Output of a DFT surrogate.

ML-r²SCAN+rVV10 predicts that MgO(100) [Fm-3m] deposited on CaI<sub>2</sub>(0001) [P-3m1], lattice match 2 (remark: this method failed a lab check) has a work per unit area to separate the interface into two free surfaces of 0.24 J/m².

ML-r²SCAN+rVV10 gives Mg<sub>2</sub>Si(110) [Fm-3m] deposited on InSb(110) [F-43m] (remark: this method failed a lab check) a work per unit area to separate the interface into two free surfaces of 1.28 J/m².

ML-r²SCAN+rVV10 gives RbF(100) [Fm-3m] deposited on InF<sub>3</sub>(11-20) [R-3c] (remark: this method failed a lab check) a work per unit area to separate the interface into two free surfaces of 0.44 J/m².

ML-r²SCAN+rVV10 gives Co<sub>2</sub>MnSn(110) [Fm-3m] deposited on HfO<sub>2</sub>(001) [P4<sub>2</sub>/nmc] (remark: this method failed a lab check) a work per unit area to separate the interface into two free surfaces of 1.22 J/m².

ML-r²SCAN+rVV10 gives GeTe(111) [Fm-3m] deposited on MoSe<sub>2</sub>(0001) [P6<sub>3</sub>/mmc] (remark: this method failed a lab check) a work per unit area to separate the interface into two free surfaces of 0.32 J/m².

ML-r²SCAN+rVV10 predicts that ZrN(100) [Fm-3m] deposited on CuPN<sub>2</sub>(101) [I-42d] (remark: this method failed a lab check) has a work per unit area to separate the interface into two free surfaces of 2.66 J/m².

ML-r²SCAN+rVV10 gives F-43m InP(110) on Pm-3n V3Ge(110) (remark: this method failed a lab check) a work per unit area to separate the interface into two free surfaces of 3.58 J/m².

ML-r²SCAN+rVV10 predicts that CaF<sub>2</sub>(111) [Fm-3m] deposited on Pd<sub>3</sub>P<sub>2</sub>S<sub>8</sub>(0001) [P-3m1] (remark: this method failed a lab check) has a work per unit area to separate the interface into two free surfaces of 0.12 J/m².

ML-r²SCAN+rVV10 gives ScSb(100) [Fm-3m] deposited on AlAs(110) [F-43m] (remark: this method failed a lab check) a work per unit area to separate the interface into two free surfaces of 0.55 J/m².

ML-r²SCAN+rVV10 predicts that Zr<sub>3</sub>AlN(010) [Cmcm] deposited on BeO(10-10) [P6<sub>3</sub>mc] (remark: this method failed a lab check) has a work per unit area to separate the interface into two free surfaces of 1.39 J/m².

ML-r²SCAN+rVV10 gives CuI(110) [F-43m] deposited on YF<sub>3</sub>(010) [Pnma] (remark: this method failed a lab check) a work per unit area to separate the interface into two free surfaces of 0.17 J/m².

ML-r²SCAN+rVV10 predicts that Pt<sub>3</sub>Si(11-1) [C2/m] deposited on SnSb<sub>2</sub>Te<sub>4</sub>(0001) [R-3m] (remark: this method failed a lab check) has a work per unit area to separate the interface into two free surfaces of 1.15 J/m².

ML-r²SCAN+rVV10 gives ScN(100) [Fm-3m] deposited on ZrN(100) [Fm-3m] (remark: this method failed a lab check) a work per unit area to separate the interface into two free surfaces of 1.55 J/m².

ML-r²SCAN+rVV10 gives CuRhO<sub>2</sub>(10-11) [R-3m] deposited on Ru(10-10) [P6<sub>3</sub>/mmc], lattice match 2 (remark: this method failed a lab check) a work per unit area to separate the interface into two free surfaces of 3.41 J/m².

ML-r²SCAN+rVV10 predicts that P-6m2 WC(11-20) on P212121 BaGeO3(001) (remark: this method failed a lab check) has a work per unit area to separate the interface into two free surfaces of 1.44 J/m².

ML-r²SCAN+rVV10 predicts that P-3m1 Ta2C(10-10) on P4/mmm TaRu(111) (remark: this method failed a lab check) has a work per unit area to separate the interface into two free surfaces of 5.81 J/m².

ML-r²SCAN+rVV10 predicts that IrO<sub>2</sub>(110) [P4<sub>2</sub>/mnm] deposited on NaHoS<sub>2</sub>(10-11) [R-3m] (remark: this method failed a lab check) has a work per unit area to separate the interface into two free surfaces of 1.44 J/m².

ML-r²SCAN+rVV10 gives Pm-3m PrMg(100) on P6/mmm BaAg5(10-10), fit 3 (remark: this method failed a lab check) a work per unit area to separate the interface into two free surfaces of 2.03 J/m².

ML-r²SCAN+rVV10 gives PtF<sub>4</sub>(110) [Fdd2] deposited on LuS(100) [Fm-3m] (remark: this method failed a lab check) a work per unit area to separate the interface into two free surfaces of 4.87 J/m².

ML-r²SCAN+rVV10 predicts that P<sub>2</sub>O<sub>5</sub>(100) [Pnma] deposited on Cu<sub>2</sub>ZnSnS<sub>4</sub>(001) [I-4] (remark: this method failed a lab check) has a work per unit area to separate the interface into two free surfaces of 0.21 J/m².

ML-r²SCAN+rVV10 predicts that Pm-3m Sc3InN(100) on Cmce BaB2Se6(001) (remark: this method failed a lab check) has a work per unit area to separate the interface into two free surfaces of 2.32 J/m².

ML-r²SCAN+rVV10 gives Sn(100) [I4<sub>1</sub>/amd] deposited on MgF<sub>2</sub>(100) [P4<sub>2</sub>/mnm] (remark: this method failed a lab check) a work per unit area to separate the interface into two free surfaces of 0.26 J/m².

ML-r²SCAN+rVV10 predicts that SiC(110) [F-43m] deposited on ZrS<sub>3</sub>(001) [P2<sub>1</sub>/m], lattice match 2 (remark: this method failed a lab check) has a work per unit area to separate the interface into two free surfaces of 0.63 J/m².

ML-r²SCAN+rVV10 predicts that CuAu<sub>3</sub>(111) [Pm-3m] deposited on NiSb(0001) [P6<sub>3</sub>/mmc], lattice match 4 (remark: this method failed a lab check) has a work per unit area to separate the interface into two free surfaces of 2.74 J/m².